Values estimated by a neural network for possibly hypothetical materials (not first-principles results).

Within ML-r2SCAN+rVV10 with HSE06 band edges, a Ge-for-Sb substitution in AgK2Sb in Cmcm (at the chemical potential limit most favorable to the defect) (remark: further charges may be stable) is found to have a formation energy with Fermi level in mid gap of 0.8 eV.
Within an ML model of a dielectric-dependent hybrid+SOC, the interface of β-(In0.125Ga0.875)2O3 with β-(Al0.75In0.25)2O3 on a (010) β-Al0.75In0.5Ga0.75O3 substrate (remark: this method failed a lab check) is found to have an electron barrier from the first layer into the second of 1.0 eV.